| Compound | Space group | Case | Theory | Remark | Transition level above valence band (+1/0) [eV] |
|---|---|---|---|---|---|
| MgSe | R3m | Sb on Se's site | ML-DFT-HSE06 | further charges may be stable | 1.11 |